Estimates for ideal, clean interfaces

Crystal; Theory; Work of separation [J/m²]
tetragonal In(110) grown on cubic Ag(111); estimated r2SCAN+rVV10; 1.55
Fm-3m RbCl(100) on I4/mmm Ca4As2O(001); estimated r2SCAN+rVV10; 0.7